Surrogate-model predictions

## monoclinic NbTe$_{2}$(20-1) grown on cubic NaF(100)
ML-r2SCAN+rVV10 results
remark: this method failed a lab check: work of separation
work of interfacial separation: 0.26 J/m2

## orthorhombic HfTe$_{5}$(010) grown on rhombohedral RbDyS$_{2}$(11-20)
ML-r2SCAN+rVV10 results
remark: this method failed a lab check: work of separation
work of interfacial separation: 0.35 J/m2

## β′-TaRu(110) grown on orthorhombic Ru$_{5}$Si$_{3}$(010)
ML-r2SCAN+rVV10 results
work of interfacial separation: 5.02 J/m2

## orthorhombic FeAl$_{3}$Si$_{2}$(100) grown on hexagonal BaAgSb(10-12)
ML-r2SCAN+rVV10 results
remark: this method failed a lab check: work of separation
work of interfacial separation: 1.39 J/m2

## hexagonal Ru(0001) grown on monoclinic Ni$_{3}$Sn$_{4}$(001)
ML-r2SCAN+rVV10 results
work of interfacial separation: 3.45 J/m2

## hexagonal YCu$_{5}$(10-10) grown on cubic Ca(100)
ML-r2SCAN+rVV10 results
work of interfacial separation: 1.96 J/m2

## P42/mnm RuO2(100) on P-3m1 BaMg2As2(0001)
ML-r2SCAN+rVV10 results
remark: this method failed a lab check: work of separation
work of interfacial separation: 1.32 J/m2

## rock-salt TbAs(100) grown on cubic Co$_{2}$MnSi(111)
ML-r2SCAN+rVV10 results
work of interfacial separation: 2.7 J/m2

## I41/amd YSi2(103) on P2/c LuTaO4(010)
ML-r2SCAN+rVV10 results
remark: this method failed a lab check: work of separation
work of interfacial separation: 0.59 J/m2

## monoclinic Pd$_{7}$Se$_{2}$(001) grown on orthorhombic perovskite NaMgF$_{3}$(101)
ML-r2SCAN+rVV10 results
remark: this method failed a lab check: work of separation
work of interfacial separation: 0.53 J/m2

## hexagonal Ti(0001) grown on hexagonal CdSe(0001)A
ML-r2SCAN+rVV10 results
remark: this method failed a lab check: work of separation
work of interfacial separation: 2.33 J/m2

## L12 NbIr$_{3}$(110) grown on fluorite-type NiSi$_{2}$(110)
ML-r2SCAN+rVV10 results
work of interfacial separation: 4.94 J/m2